Output of a DFT surrogate for materials that may not exist (not first-principles results):

We ran ML-r2SCAN on Al1 Ca6 N5 (P63/mcm, No. 193) and found that its dimensionless Fröhlich coupling strength for electrons is 1.25.

When vanadium pentoxide (Fdd2, No. 43) is calculated with ML-r2SCAN, the dimensionless Fröhlich coupling strength for electrons is 2.91.

When Pr1 Rb1 Te2 (R-3m, No. 166) is calculated with ML-r2SCAN+rVV10 and r2SCAN, the dimensionless Fröhlich coupling strength for electrons is 1.71.

We ran ML-r2SCAN on Sr3AgAsO6 (R-3c) and found that its dimensionless Fröhlich coupling strength for electrons is 1.94.

We ran ML-r2SCAN on As4 Fe2 Mg2 Sr3 (P-3m1, No. 164) and found that its dimensionless Fröhlich coupling strength for electrons is 1.10.

We ran ML-r2SCAN on Mn4 O9 Ta2 (P63/m, No. 176) and found that its dimensionless Fröhlich coupling strength for electrons is 2.30.

When Ga1 O3 Rh1 (Pna21, No. 33) is calculated with ML-r2SCAN, the dimensionless Fröhlich coupling strength for electrons is 1.40.

When B4 Cs2 O11 Si2 (C2/m, No. 12) is calculated with ML-r2SCAN, the dimensionless Fröhlich coupling strength for electrons is 3.32.

When As1 P1 Si1 Sn1 (I212121, No. 24) is calculated with ML-r2SCAN, the dimensionless Fröhlich coupling strength for electrons is 0.114.

When Ba4DyS(BS3)3 (P-4) is calculated with ML-r2SCAN, the dimensionless Fröhlich coupling strength for electrons is 3.22.

When Ba1 P2 Zn2 (C2/c, No. 15) is calculated with ML-r2SCAN, the dimensionless Fröhlich coupling strength for electrons is 0.66.

We ran ML-r2SCAN+rVV10 and r2SCAN on Ag2 Cd2 Mg4 Se7 Sn1 Te2 (P-1, No. 2) and found that its dimensionless Fröhlich coupling strength for electrons is 0.50.

When Cd2 Hg2 Mg1 O5 (C2/m, No. 12) is calculated with ML-r2SCAN, the dimensionless Fröhlich coupling strength for electrons is 1.00.

When Cr1 Mn2 Na2 S6 (P-1, No. 2) is calculated with ML-r2SCAN, the dimensionless Fröhlich coupling strength for electrons is 1.53.

When rubidium bromide (Fm-3m, No. 225) is calculated with ML-r2SCAN+rVV10 and r2SCAN, the dimensionless Fröhlich coupling strength for electrons is 3.27.

When Al2 K2 O9 P2 (P4/n, No. 85) is calculated with ML-r2SCAN, the dimensionless Fröhlich coupling strength for electrons is 3.46.